ML-r²SCAN gives the (11-20) surface of Sc9Ga5S21 (space group R3) a surface energy of 0.59 J/m2.